Task: estimate the ML-DFT (r2SCAN) result for Te2Ir3Pt3 (space group #121).
Answer: imaginary part of the dielectric constant due to interband transitions at 1.25 eV 33.9

Task: estimate the ML-DFT (r2SCAN) result for intermetallic TiPd6Au5 (space group #65).
Answer: imaginary part of the dielectric constant due to interband transitions at 1.25 eV 42.4

Task: estimate the ML-DFT (r2SCAN) result for ZrBeSn (space group P-62m).
Answer: imaginary part of the dielectric constant due to interband transitions at 1.25 eV 27.6

Q: What does ML-DFT (r2SCAN) give for intermetallic Tm15In22 (space group #12)?
A: The imaginary part of the dielectric constant due to interband transitions at 1.25 eV is 36.8.

Task: estimate the ML-DFT (r2SCAN) result for intermetallic CuPd3Al6 (space group #58).
Answer: imaginary part of the dielectric constant due to interband transitions at 1.25 eV 22.0

Task: estimate the ML-DFT (r2SCAN) result for Sr2Cu3P4 (strontium copper phosphide) (space group #72).
Answer: imaginary part of the dielectric constant due to interband transitions at 1.25 eV 5.02

Q: What does ML-DFT (r2SCAN) give for ZrV4Mo5 (space group P4/mmm)?
A: The imaginary part of the dielectric constant due to interband transitions at 1.25 eV is 35.7.

Task: estimate the ML-DFT (r2SCAN) result for La14TiTl14Te4Pd21Au10 (space group #10).
Answer: imaginary part of the dielectric constant due to interband transitions at 1.25 eV 26.6

Q: What does ML-DFT (r2SCAN) give for LiTbCu2As2 (lithium terbium copper arsenide) (space group #164)?
A: The imaginary part of the dielectric constant due to interband transitions at 1.25 eV is 11.0.

Task: estimate the ML-DFT (r2SCAN) result for Sc8P3Se4S (space group #99).
Answer: imaginary part of the dielectric constant due to interband transitions at 1.25 eV 5.29

Q: What does ML-DFT (r2SCAN) give for intermetallic La2AuSn8 (space group #123)?
A: The imaginary part of the dielectric constant due to interband transitions at 1.25 eV is 45.5.

Task: estimate the ML-DFT (r2SCAN) result for Fe4Co3Rh (space group Im-3m).
Answer: imaginary part of the dielectric constant due to interband transitions at 1.25 eV 17.0

Task: estimate the ML-r2SCAN+rVV10 result for Ba4NI3 (space group #65).
Answer: imaginary part of the dielectric constant due to interband transitions at 1.25 eV 3.11

Task: estimate the ML-DFT (r2SCAN) result for Ag10BP4 (space group #166).
Answer: imaginary part of the dielectric constant due to interband transitions at 1.25 eV 11.3

Task: estimate the ML-DFT (r2SCAN) result for Y3Mg3CuZnAu (space group P-6).
Answer: imaginary part of the dielectric constant due to interband transitions at 1.25 eV 25.2

Task: estimate the ML-DFT (r2SCAN) result for intermetallic VZn3In4Ru (space group #194).
Answer: imaginary part of the dielectric constant due to interband transitions at 1.25 eV 37.0

Q: What does ML-DFT (r2SCAN) give for ScZr5P6 (space group C2/m)?
A: The imaginary part of the dielectric constant due to interband transitions at 1.25 eV is 7.3.

Q: What does ML-DFT (r2SCAN) give for Mo5RhIr4 (space group P4/mmm)?
A: The imaginary part of the dielectric constant due to interband transitions at 1.25 eV is 37.4.

Task: estimate the ML-DFT (r2SCAN) result for Sr3ScGe4 (strontium scandium germanide) (space group #123).
Answer: imaginary part of the dielectric constant due to interband transitions at 1.25 eV 18.0

Q: What does ML-DFT (r2SCAN) give for ZrY5 (space group P6/mmm)?
A: The imaginary part of the dielectric constant due to interband transitions at 1.25 eV is 26.0.

Task: estimate the ML-DFT (r2SCAN) result for Ni4BP3 (space group Pm).
Answer: imaginary part of the dielectric constant due to interband transitions at 1.25 eV 21.7

Q: What does ML-DFT (r2SCAN) give for SrCaIn4Ag2Rh8 (space group P-62m)?
A: The imaginary part of the dielectric constant due to interband transitions at 1.25 eV is 28.7.

Task: estimate the ML-DFT (r2SCAN) result for BaIr6SiAs3 (space group P-6m2).
Answer: imaginary part of the dielectric constant due to interband transitions at 1.25 eV 21.0

Q: What does ML-DFT (r2SCAN) give for intermetallic Zr3Ni2Al (space group #123)?
A: The imaginary part of the dielectric constant due to interband transitions at 1.25 eV is 31.1.